Q: What does ML-r2SCAN+rVV10 give for the TiN(110)/monolayer GaS junction?
A: The unrelaxed W$_{sep}$ is 1.87 J/m2.

Q: What does ML-r2SCAN meta-GGA give for amorphous Ge28Te49S23 (remark: a learned potential made the glass)?
A: The ε$_{s}$ is 17.7.

Q: What does ML-r2SCAN meta-GGA give for La$_{3}$Mn$_{4}$Ge$_{2}$ [C2/m]?
A: The plasma frequency is 1.49 eV.

Q: What does an ML model of a dielectric-dependent hybrid with spin–orbit coupling give for the LaScO$_{3}$/SrZr$_{0.25}$Hf$_{0.75}$O$_{3}$ interface, coherently strained to (001)-oriented LSAT (remark: this method failed a lab check)?
A: The ΔE$_{v}$ (first layer relative to the second layer) is 0.56 eV.

Q: What does an ML model of a dielectric-dependent hybrid with spin–orbit coupling give for Ba0.5Pb0.5Hf0.25Ti0.75O3/La0.5Y0.5Al0.25Sc0.75O3 on LSAT(001) (remark: this method failed a lab check)?
A: The ΔE$_{v}$ (first layer relative to the second layer) is 0.88 eV.

Task: estimate the ML-r2SCAN meta-GGA result for La$_{12}$Gd$_{4}$Y$_{3}$Sb$_{5}$O$_{34}$ [Pm].
Answer: CBM effective mass 2.30 m0

Q: What does ML-r2SCAN+rVV10 give for Ba2ScInS5 [C2]?
A: The B$_{0}$ is 48.7 GPa.

Q: What does ML-r2SCAN+rVV10 with HSE06 band edges give for the Ta(111)/monolayer WS$_{2}$ junction (remark: this method failed a lab check)?
A: The electron barrier height is 0.62 eV.

Q: What does ML-r2SCAN+U give for Ca5Mg4V6O24 [I4122]?
A: The effective mass (holes) is 9.8 m0.

Task: estimate the ML-r2SCAN+rVV10 result for Be$_{32}$NiTe$_{32}$ [I4/m] (temperature: 300).
Answer: isotopically pure average lattice thermal conductivity at room temperature (r2SCAN, BTE) 21.1 W/(m K)

Task: estimate the ML-HSE06 hybrid DFT result for N$_{\mathrm{O}}$ in Ca$_{5}$Ge$_{3}$O$_{11}$ [P-1] (remark: further charges may be stable).
Answer: ε(0/+1) − E$_{v}$ 0.62 eV

Task: estimate the ML-r2SCAN+rVV10 result for Ca(001) on B-ended NbB2(0001) (aluminium diboride structure) (remark: this method failed a lab check).
Answer: ideal work of separation (W$_{sep}$) 3.12 J/m2

Q: What does ML-r2SCAN+rVV10 give for the CoSi$_{2}$(110)/monolayer GeS junction?
A: The unrelaxed W$_{sep}$ is 1.81 J/m2.

Q: What does an ML model of a learned potential give for amorphous silicon tantalum titanium oxynitride (Ta/(Si+Ta+Ti) = 0.09, Ti/(Si+Ta+Ti) = 0.07, N/(N+O) = 0.07)?
A: The ρ is 2.75 g/cm3.

Q: What does ML-r2SCAN+rVV10 give for amorphous Ge79Pb13Zr5Ti3 oxide (remark: a learned potential made the glass)?
A: The ρ is 4.52 g/cm3.

Task: estimate the ML-PBEsol+U result for Mg$_{7}$NiSe$_{8}$ [P4/mmm] (remark: without LO-TO splitting).
Answer: maximum zone-center phonon frequency (no LO-TO splitting) 285 cm-1